Estimated by a model fitted to DFT

[ML-estimated r2SCAN+rVV10] Fm-3m Pt(100) on F-43m SiC(110) (remark: this method failed a lab check: work of separation): separation work = 4.13 J m-2
[ML-estimated r2SCAN+rVV10] CdCl2(0001) [R-3m]/Ag3PSe4(010) [Pmn2_1] junction: separation work = 0.22 J m-2
[ML-estimated r2SCAN+rVV10] Co(0001) [P6_3/mmc]/ZrSi(010) [Cmcm] junction: separation work = 3.83 J m-2
[ML-estimated r2SCAN+rVV10] Fe3Al(110) [Fm-3m]/BaSnO3(110) [Pm-3m] junction (remark: this method failed a lab check: work of separation): separation work = 2.73 J m-2
[ML-estimated r2SCAN+rVV10] PtCoO2(11-20) [R-3m]/V3Sb(100) [Pm-3n] junction: separation work = 4.18 J m-2
[ML-estimated r2SCAN+rVV10] P-3m1 HfTe2(0001) on I4/mmm Y2BiO2(101): separation work = 0.78 J m-2
[ML-estimated r2SCAN+rVV10] BaO(001) (rock salt type)/Be(0001) interface (remark: this method failed a lab check: a work of adhesion's change between two substrates): ideal work of separation (W_sep) = 0.72 J m-2
[ML-estimated r2SCAN+rVV10] Ti2AlN(0001) [P6_3/mmc]/ScAl3(110) [Pm-3m] junction: separation work = 3.63 J m-2
[ML-estimated r2SCAN+rVV10] CoAl(110) [Pm-3m]/YScO3(100) [Pnma] junction (remark: this method failed a lab check: work of separation): separation work = 1.42 J m-2
[ML-estimated r2SCAN+rVV10] Pm-3m Ni3Ge(110) on Fddd TiGe2(010): separation work = 3.78 J m-2
[ML-estimated r2SCAN+rVV10] PbO(100) [Pbcm]/Mg3Sb2(10-11) [P-3m1] junction: separation work = 0.4 J m-2
[ML-estimated r2SCAN+rVV10] Pm-3m CoAl(100) on F-43m TiPtGe(100) (remark: this method failed a lab check: work of separation): separation work = 4.49 J m-2
[ML-estimated r2SCAN+rVV10] I4/m Ti5Se4(110) on Cccm SrGa2Te4(010) (remark: this method failed a lab check: work of separation): separation work = 0.5 J m-2
[ML-estimated r2SCAN+rVV10] Pm-3n Nb3Ge(111) on P-3m1 TiSe2(0001): separation work = 2.2 J m-2
[ML-estimated r2SCAN+rVV10] MnPS3(001) [C2/m]/Cs2PtCl6(100) [Fm-3m] junction: separation work = 0.14 J m-2
[ML-estimated r2SCAN+rVV10] HfN(110) (rock salt type)/K(110) interface (remark: this method has passed no lab check, and failed one on pairs that react): ideal work of separation (W_sep) = 1.26 J m-2